Estimates from a network trained on simulations for possibly hypothetical materials:

| Compound | Space group | Functional | me* [m0] |
|---|---|---|---|
| Na6Cu9(PO4)8 | P-1, triclinic | ML-DFT (r2SCAN) | 20.5 |
| MgRhF4 | P-1, triclinic | ML-r²SCAN+U | 4.7 |
| C8H6BrNS | P2_12_12_1, orthorhombic | ML-r²SCAN+rVV10 | 5.2 |
| CsBa2BiO5 | Pbcn | ML-DFT (r2SCAN) | 0.66 |
| MgCr4FeNi2O9 | F-43m | ML-r²SCAN+U | 2.05 |
| BeYFeO4 | I4mm, tetragonal | ML-r²SCAN+U | 9.4 |
| Cs7O2Cl3 | I4/mmm | ML-r²SCAN+rVV10 | 0.45 |
| yttrium tungstate (Y2W3O12) | Pbcn, orthorhombic | ML-DFT (r2SCAN) | 1.77 |